ML estimates for known or invented materials (not calculations).

Task: estimate the ML-r²SCAN result for AuRu3Ge2 (space group P63/mmc).
Answer: ΔHf 0.02 eV per atom

Q: What does ML-r²SCAN give for Tb3LiPbS7 (space group P63)?
A: The electron effective mass m* is 0.72 m₀.

Task: estimate the ML-HSE06 + SOC result for In0.5625Ga0.4375As/InAs0.5P0.5 on Ge(001) (remark: this method failed a lab check).
Answer: ΔEv (first layer relative to the second layer) 0.14 eV

Q: What does ML-HSE give for a (11-2)-oriented Si9H7KO7 surface (space group P-1) (from the bulk band edges)?
A: The ionisation energy is 5.82 eV.

Q: What does ML-HSE give for KSc32As28Te8 (space group P-6m2)?
A: The predicted VBM–CBM gap is 0.00 eV.

Q: What does ML-r²SCAN give for a (110)-oriented dicobalt nitride surface (space group P42/mnm)?
A: The work function φ is 4.62 eV.

Q: What does ML-r²SCAN+rVV10 give for TiPdAu2 (space group Pmmn)?
A: The shear modulus of elasticity is 58 GPa.

Task: estimate the ML-r²SCAN with HSE06 band edges result for the Si (100)/Sc5Si3 interface, with Pt segregated at the interface (remark: this method failed a lab check).
Answer: Schottky barrier to the conduction band 0.26 eV

Q: What does ML-GGA-PBEsol give for La3ZrN4 (space group Pm-3m)?
A: The electrical resistivity at 300 K is 37.4 uOhm cm.

Task: estimate the ML-r²SCAN+U result for Li9Fe6SbTe8O32 (space group Pm).
Answer: predicted VBM–CBM gap 2.19 eV

Q: What does ML-GGA-PBEsol give for Sn6FeY (space group Pm-3m)?
A: The electrical resistivity at 300 K is 50 uOhm cm.

Q: What does ML-r²SCAN+rVV10 give for AgGaIn8Cd2Te8O8 (space group Cc)?
A: The hole effective mass is 1.05 m₀.